Machine-learning estimates, not calculations

Task: estimate the ML-estimated r2SCAN+rVV10 result for NiAl(110) on OsB2(110) (ruthenium diboride structure) (remark: this method has passed no lab check, and failed one on pairs that react).
Answer: interfacial work of separation 3.46 J m⁻²